# Properties predicted by machine learning for possibly hypothetical materials (not calculations)

When a strontium dopant on a silver site in Ag1 In1 Se3 Zn1 [Cm, #8] (at the chemical potential limit most favorable to the defect) is calculated with ML-r2SCAN+rVV10 with HSE06 band edges (remark: further charges may be stable), the formation energy with Fermi level in mid gap is 1.45 eV. We ran ML-PBEsol on Cu2Ni12Ag3Pd18 [Imm2] and found that its shear modulus is 64 GPa. We ran ML-r2SCAN+rVV10 on 2L-NbRhGe<sub>4</sub> (remark: this method failed a lab check) and found that its work of separation is 0.436 J/m². We ran ML-r2SCAN with hybrid band edges on the Si/Sc<sub>0.8</sub>Si<sub>0.2</sub>O<sub>1.6</sub> interface (remark: a learned potential made the glass; this method failed a lab check) and found that its electron barrier is 1.81 eV. When Sb3 Se5 Tl1 [C2/m, #12] is calculated with ML-r2SCAN and HSE06, the static dielectric constant is 97. We ran ML-HSE06 on Sc2 Se1 Te2 [Fddd, #70] and found that its electronic permittivity is 9.8. We ran ML-r2SCAN on a (100)-oriented surface of Ba1 Ge1 Te2 [I-4, #82] and found that its ionization potential is 4.77 eV. When 2L-BiAsO<sub>3</sub> is calculated with ML-r2SCAN+rVV10 (remark: this method failed a lab check), the work of separation is 0.372 J/m². We ran ML-r2SCAN with HSE06 band edges on a nitrogen dopant on an oxygen site in Ge1 Li2 O3 [Cmc2<sub>1</sub>, #36] (at the chemical potential limit most favorable to the defect) (remark: further charges may be stable) and found that its formation energy with Fermi level in mid gap is 2.31 eV. When Ru1 Zr5 [Cmmm, #65] is calculated with ML-r2SCAN, the predicted band gap is 0.00 eV. We ran ML-r2SCAN on Ba2 K3 O6 U1 [C2/m, #12] and found that its electron effective mass is 2.9 m_e. When a (0001)-oriented surface of Al1 Ge1 O4 Rb1 [P31c, #159] is calculated with ML-r2SCAN, the ionization potential is 4.76 eV. When the junction between NaNbO<sub>3</sub> and K<sub>0.5</sub>Na<sub>0.5</sub>Nb<sub>0.5</sub>Sb<sub>0.5</sub>O<sub>3</sub>, pseudomorphic on SrTiO<sub>3</sub>(001) is calculated with an ML model of a dielectric-dependent hybrid + SOC (remark: this method failed a lab check), the electron barrier from the first layer into the second is 1.10 eV. We ran ML-r2SCAN on Al6 Fe1 Ge1 Sb3 Y3 [Cm, #8] and found that its plasma frequency is 1.90 eV. When a-Y0.5Si0.43La0.07O1.517N0.132 is calculated with ML-r2SCAN (remark: a learned potential made the glass), the predicted gap with tail states is 3.97 eV. We ran ML-r2SCAN+U on Ga1 In7 O28 V8 [C2, #5] and found that its predicted band gap is 0.73 eV. We ran ML-HSE06 on Ca(OH)Cl [Pbca] and found that its predicted band gap is 6.85 eV. When Al1 Cr1 Na2 O4 [P2/m, #10] is calculated with ML-HSE06, the predicted band gap is 5.15 eV. We ran ML-HSE06 on HgF<sub>3</sub>·2H<sub>2</sub>O [P2<sub>1</sub>/c, #14] and found that its electronic permittivity is 2.47. We ran ML-r2SCAN+rVV10 on Ga<sub>17</sub>Ge<sub>33</sub>Se<sub>50</sub> glass (remark: a learned potential made the glass) and found that its density is 4.83 g/cm³. We ran ML-r2SCAN+rVV10 on a (01-15)-oriented surface of As2 Ba1 Na4 [R-3m, #166] and found that its surface energy is 0.51 J/m2. We ran ML-r2SCAN on a (1-10)-oriented surface of Au8 Ca1 Fe2 Pt4 [P1, #1] and found that its surface energy is 1.13 J/m2. When Ba(110) on top of rock salt-type MgO(110) is calculated with ML-r2SCAN+rVV10 with HSE06 band edges, the electron barrier is 2.16 eV. We ran ML-r2SCAN+rVV10 on monolayer MoSSe (Se side down) on HfSiS and found that its unrelaxed work of separation is 0.30 J/m². We ran ML-HSE06 + SOC on the junction between InP<sub>0.1875</sub>As<sub>0.8125</sub> and GaSb, pseudomorphic on InP(001) (remark: this method failed a lab check) and found that its hole barrier from the first layer into the second is -0.78 eV. When hydrogen in an interstitial position in Mo1 O12 Y6 [R-3, #148] is calculated with ML-DD-RSH-CAM (remark: further charges may be stable), the transition level above valence band (+1/0) is 3.32 eV. We ran ML-r2SCAN+rVV10 with HSE06 band edges on P6/mmm YGa2(11-20) on F-43m GaP(110) (remark: this method failed a lab check) and found that its electron barrier is 1.14 eV. We ran ML-HSE06 on Pt4Rh2Cu5 [C2/m] and found that its predicted band gap is 0.00 eV. When rhombohedral Ga<sub>2</sub>O<sub>3</sub>(01-12) on a cubic Ca<sub>2</sub>Ta<sub>2</sub>O<sub>7</sub>(110) substrate is calculated with ML-r2SCAN+rVV10 with HSE06 band edges, the valence offset (film less substrate) is -1.80 eV. We ran ML-r2SCAN with HSE06 band edges on an YNi<sub>3</sub> contact on Ge(100) (remark: this method failed a lab check) and found that its electron barrier is 0.29 eV. When a (001)-oriented surface of H1 O7 S2 Tl1 [P2<sub>1</sub>/c, #14] is calculated with ML-r2SCAN+rVV10, the ionization potential is 8.20 eV. We ran ML-r2SCAN+rVV10 with HSE06 band edges on orthorhombic SrNbO<sub>3</sub>(100)/orthorhombic BaPdS<sub>2</sub>(110) (remark: this method failed a lab check) and found that its electron barrier is -0.09 eV.